ML-r2SCAN gives Ni3Pt2Ac (#51) a shear elastic modulus of 63 GPa.
ML-r2SCAN+rVV10 predicts that h-BN monolayer on a NiTe2 electrode has an unrelaxed W_sep of 0.25 J/m².
ML-r2SCAN predicts that a-(Zr0.92Ti0.08)O2 (remark: a learned potential made the glass) has an εs of 24.4.
ML-r2SCAN+rVV10 with HSE06 band edges predicts that rock-salt LiH(100) on top of SiC(110) (F-43m) has a valence band lineup (film measured from the substrate) of -0.94 eV.
ML-HSE06 + spin-orbit coupling gives the In0.3125Al0.4375Ga0.25N/InxAl1−xN (x = 0.375) heterojunction, strained to Al0.1875Ga0.8125N (0001) (remark: this method failed a lab check) a valence band lineup (first layer measured from the second layer) of 0.03 eV.
ML-r2SCAN+rVV10 predicts that A15 Nb3Te(110) grown on rhombohedral InF3(10-14) (remark: this method failed a lab check) has an ideal work of separation of 3.27 J/m².
ML-r2SCAN gives a-Si-Y-Hf-O (cation ratio Si:Y:Hf = 59:31:10) (remark: a learned potential made the glass) an εs of 9.0.
ML-r2SCAN gives the (310) surface of CoGaB (P4/mbm) a vacuum work function of 4.71 eV.